Surrogate-model predictions

crystal	theory	remark	work per unit area to separate the interface into two free surfaces [J m-2]
NiSb(0001) (P63/mmc) deposited on NdSF(001) (P4/nmm)	ML-estimated r2SCAN+rVV10	this method failed a lab check: work of separation	1.64
V2C(110) (Pbcn) deposited on YRh2(100) (Fd-3m)	ML-estimated r2SCAN+rVV10	-	4.52
MgPd(110) (Pm-3m) deposited on ZrRu(100) (Pm-3m)	ML-estimated r2SCAN+rVV10	-	3.12
MoSi2(101) (I4/mmm) deposited on Cs2GeF6(111) (Fm-3m)	ML-estimated r2SCAN+rVV10	this method failed a lab check: work of separation	0.44
BaO2(001) (I4/mmm) deposited on KI(100) (Fm-3m)	ML-estimated r2SCAN+rVV10	-	0.26
ZrN(100) (Fm-3m) deposited on Cu3Au(111) (Pm-3m)	ML-estimated r2SCAN+rVV10	-	2.32
P21/c MoO2(10-1) on Fm-3m K2Pt(110)	ML-estimated r2SCAN+rVV10	this method failed a lab check: work of separation	0.95
P4/mmm CuAu(001) on Ccce AuSn4(010)	ML-estimated r2SCAN+rVV10	-	2.3